Rb3Y2BiO6 (P1); ML-DFT (r2SCAN); mean electron effective mass 1.7 electron masses
GdTaO4 (#88); ML-DFT (r2SCAN); mean electron effective mass 5 electron masses
KAl(GeO3)2 (R-3); ML-DFT (r2SCAN); mean electron effective mass 0.5 electron masses
V2Cd3S2O6 (#26); ML-DFT (r2SCAN); mean electron effective mass 4 electron masses
Ca4SbPBr2 (P2/m); ML-r2SCAN+rVV10; mean electron effective mass 0.4 electron masses
RaO3 (#41); ML-DFT (r2SCAN); mean electron effective mass 1.0 electron masses
YAg3Sc2Se6 (#12); ML-DFT (r2SCAN); mean electron effective mass 1.1 electron masses
RbHSO4·H2O (#9); ML-DFT (r2SCAN); mean electron effective mass 0.5 electron masses
SrRh4S8 (#12); ML-DFT (r2SCAN); mean electron effective mass 1.2 electron masses
BiOCl3 (P1); ML-r2SCAN+rVV10; mean electron effective mass 2.1 electron masses
CsHfTiN3 (#63); ML-DFT (r2SCAN); mean electron effective mass 0.4 electron masses
K3ErCl6 (#14); ML-r2SCAN+rVV10; mean electron effective mass 4 electron masses
MnP4O11 (#14); ML-r2SCAN+U; mean electron effective mass 0.6 electron masses
Mn(N2H5)2(VO4)2 (P-1); ML-r2SCAN+U+rVV10; mean electron effective mass 8 electron masses
H9C4F4 (#1); ML-r2SCAN+rVV10; mean electron effective mass 1.5 electron masses
BiPSe4 (#14); ML-r2SCAN+rVV10; mean electron effective mass 0.6 electron masses